Estimated by a model fitted to DFT

Q: What does ML-estimated r2SCAN+rVV10 give for the hexagonal ThNi2(10-11)/cubic LaPd3(111) interface?
A: The work of separation per unit area is 2.6 J m-2.

Task: estimate the ML-estimated r2SCAN+rVV10 result for Mg(0001) on NbB(111) (CrB structure) (remark: this method has passed no lab check, and failed one on pairs that react).
Answer: interface separation energy 2.5 J m-2

Task: estimate the ML-estimated r2SCAN+rVV10 result for P4/mbm V3B2(100) on P42/mnm TaO2(101).
Answer: work of separation per unit area 3.5 J m-2

Q: What does ML-estimated r2SCAN+rVV10 give for the hexagonal NbAu2(10-10)/hexagonal tantalum disilicide (0001) interface?
A: The work of separation per unit area is 4.6 J m-2.

Q: What does ML-estimated r2SCAN+rVV10 give for P-3m1 Ti2O(0001) on P21/c SrBiO3(011) (remark: this method failed a lab check: work of separation)?
A: The work of separation per unit area is 5.3 J m-2.

Task: estimate the ML-estimated r2SCAN+rVV10 result for the orthorhombic titanium monosilicide (210)/tetragonal Ca2ZnN2(001) interface (remark: this method failed a lab check: work of separation).
Answer: work of separation per unit area 1.5 J m-2

Q: What does ML-estimated r2SCAN+rVV10 give for the hexagonal Pt2B(0001)/orthorhombic Cu3Al(100) interface?
A: The work of separation per unit area is 4.1 J m-2.

Task: estimate the ML-estimated r2SCAN+rVV10 result for Ce(111) on BaO-ended BaZrO3(001) (cubic perovskite structure) (remark: this method failed a lab check: a work of adhesion's change between two substrates).
Answer: interface separation energy 1.2 J m-2